# Output of a DFT surrogate for known or invented materials (not calculations)

crystal & space group & case & functional & remark & result \\
\hline
MgGeO3 & Cmcm & Al_Mg & ML-DFT-HSE06 & further charges may be stable & (1+/0) donor level above the valence band 4.79 eV \\
K2PdCl6(111) (Fm-3m)/Si(100) (Fd-3m) heterojunction & - & - & ML-r2SCAN+rVV10 with HSE06 band edges & - & hole barrier from K2PdCl6 into Si -1.20 eV \\
K2Ce4TlCrBr16 & P4bm & - & ML-r2SCAN+U+rVV10 & - & estimated electronic band gap 0.96 eV \\
Rb8Sr8Br7Cl16F & Amm2 & - & ML-DFT-HSE06 & - & estimated electronic band gap 5.97 eV \\
Ba3Al4O9 & R3 & - & ML-HSE06, on the structure from r2SCAN & - & high-frequency dielectric constant (HSE06) 2.86 \\
ScVSi & P4/nmm & - & ML-DFT-r2SCAN & - & formation enthalpy -0.68 eV atom⁻¹ \\
GaAs/In0.375Al0.625As0.6875Sb0.3125 heterojunction, strained to GaAs (001) & - & - & ML-HSE06 + spin-orbit coupling & this method failed a lab check & electron barrier from GaAs into In0.375Al0.625As0.6875Sb0.3125 0.15 eV \\
amorphous FeHfB (atomic ratio Fe:Hf:B = 75:9:16) & - & - & ML-DFT-r2SCAN & a learned potential made the glass & ΔEf 0.01 eV atom⁻¹ \\
R32 Ni3Se2(10-11) on F-43m GaN(110) & - & - & ML-r2SCAN+rVV10 with HSE06 band edges & this method failed a lab check & Schottky barrier height for electrons 1.04 eV \\
MoN contact on AlN(000-1) & - & - & ML-DFT-r2SCAN & - & interfacial energy σ -2.11 J/m2 \\
NaLa2SbO6(11-2) surface & P21/c & - & ML-DFT-r2SCAN & - & IP 5.82 eV \\
SO3(11-20) surface & R3 & - & ML-DFT-r2SCAN & - & surface formation energy 0.04 J/m2 \\